ML-r2SCAN gives Pd4Pt5Mg4 [I4/m] a C_abs/V of a small sphere in water (700–1350 nm) of 4.05 μm²/μm³.
ML-r2SCAN predicts that YNi6Pd6 [Immm] has a C_abs/V of a small sphere in water (700–1350 nm) of 4.31 μm²/μm³.
ML-r2SCAN predicts that Nb2Pt [#129] has a C_abs/V of a small sphere in water (700–1350 nm) of 3.69 μm²/μm³.
ML-r2SCAN predicts that Al8Sn3 [#12] has a C_abs/V of a small sphere in water (700–1350 nm) of 0.97 μm²/μm³.
ML-r2SCAN predicts that FeCoAl4 [#12] has a C_abs/V of a small sphere in water (700–1350 nm) of 3.48 μm²/μm³.
ML-r2SCAN gives Ti16Ga3SnBiAu3 [#12] a C_abs/V of a small sphere in water (700–1350 nm) of 4.04 μm²/μm³.
ML-r2SCAN gives Ba9Mg17GaRh6 [#51] a C_abs/V of a small sphere in water (700–1350 nm) of 6.61 μm²/μm³.
ML-r2SCAN predicts that Y2PtAgAl4 [#38] has a C_abs/V of a small sphere in water (700–1350 nm) of 4.35 μm²/μm³.
ML-r2SCAN+rVV10 predicts that zirconium monotelluride [#225] has a C_abs/V of a small sphere in water (700–1350 nm) of 7.60 μm²/μm³.
ML-r2SCAN predicts that Y2Cu2Sn3 [#63] has a C_abs/V of a small sphere in water (700–1350 nm) of 4.61 μm²/μm³.
ML-r2SCAN predicts that NdScIn [#189] has a C_abs/V of a small sphere in water (700–1350 nm) of 5.19 μm²/μm³.
ML-r2SCAN gives Sr2MgAu3Al4 [#115] a C_abs/V of a small sphere in water (700–1350 nm) of 5.50 μm²/μm³.
ML-r2SCAN predicts that Ca2WCu [#123] has a C_abs/V of a small sphere in water (700–1350 nm) of 5.96 μm²/μm³.
ML-r2SCAN gives CaGaIr2Ge2 [#164] a C_abs/V of a small sphere in water (700–1350 nm) of 5.34 μm²/μm³.
ML-r2SCAN+U gives La2RhPdP2O2 [P-4m2] a C_abs/V of a small sphere in water (700–1350 nm) of 16.2 μm²/μm³.
ML-r2SCAN gives Cu5Pt3 [#123] a C_abs/V of a small sphere in water (700–1350 nm) of 3.83 μm²/μm³.
ML-r2SCAN gives La2Au3Sc4Al [#115] a C_abs/V of a small sphere in water (700–1350 nm) of 6.01 μm²/μm³.
ML-r2SCAN+rVV10 gives Al2Th4N3 [#150] a C_abs/V of a small sphere in water (700–1350 nm) of 4.94 μm²/μm³.
ML-r2SCAN gives Sc6Os6Ga16Sn [#225] a C_abs/V of a small sphere in water (700–1350 nm) of 5.16 μm²/μm³.
ML-r2SCAN predicts that Ti10In3Cu3 [Cmmm] has a C_abs/V of a small sphere in water (700–1350 nm) of 4.28 μm²/μm³.
ML-r2SCAN gives Au2AgPd [#44] a C_abs/V of a small sphere in water (700–1350 nm) of 5.27 μm²/μm³.
ML-r2SCAN gives YPdSi2 [#63] a C_abs/V of a small sphere in water (700–1350 nm) of 6.69 μm²/μm³.
ML-r2SCAN predicts that BaSn4Al8Si [#139] has a C_abs/V of a small sphere in water (700–1350 nm) of 2.99 μm²/μm³.
ML-r2SCAN gives LaSr2HgAu4 [#166] a C_abs/V of a small sphere in water (700–1350 nm) of 5.57 μm²/μm³.
ML-r2SCAN+rVV10 gives Tb3InSe2 [#71] a C_abs/V of a small sphere in water (700–1350 nm) of 7.92 μm²/μm³.
ML-r2SCAN predicts that Sr4Ca3TmSi6Ru2 [#35] has a C_abs/V of a small sphere in water (700–1350 nm) of 6.22 μm²/μm³.
ML-r2SCAN gives ScRuIrIn [#47] a C_abs/V of a small sphere in water (700–1350 nm) of 7.55 μm²/μm³.
ML-r2SCAN gives Sr2LaCuSi2Pt3 [#164] a C_abs/V of a small sphere in water (700–1350 nm) of 6.05 μm²/μm³.
ML-r2SCAN gives YPt4Ni8 [#139] a C_abs/V of a small sphere in water (700–1350 nm) of 3.88 μm²/μm³.
ML-r2SCAN predicts that TiMnV2GaPd2 [P1] has a C_abs/V of a small sphere in water (700–1350 nm) of 4.12 μm²/μm³.
ML-r2SCAN gives Pd2HfIn [#123] a C_abs/V of a small sphere in water (700–1350 nm) of 6.42 μm²/μm³.
ML-r2SCAN+rVV10 predicts that Np4Bi2SeS [#166] has a C_abs/V of a small sphere in water (700–1350 nm) of 6.86 μm²/μm³.